Surrogate-model predictions for possibly hypothetical materials:

* bilayer BiSe2O5(OH): ML-r2SCAN+rVV10 (remark: this method failed a lab check) work of separation 0.300 J/m2
* bilayer PdAsS: ML-r2SCAN+rVV10 (remark: this method failed a lab check) work of separation 0.458 J/m2